Estimated by a model fitted to DFT

Task: estimate the estimated HSE06 result for a pair made of Ta at the Al position and a vacant Al site in wurtzite AlN (remark: shallow levels aren't counted).
Answer: donor level (+/0) above E_v 1.61 eV

Task: estimate the ML-estimated HSE06 result for a pair made of a vacant B site and the Cl interstitial in h-BN (remark: shallow levels aren't counted).
Answer: donor level (+/0) above E_v 0.57 eV